Machine-learning estimates, not calculations

* trigonal MgCl2(0001)/orthorhombic SiS2(100) stack: ML-estimated r2SCAN+rVV10 interfacial work of separation 0.11 J/m2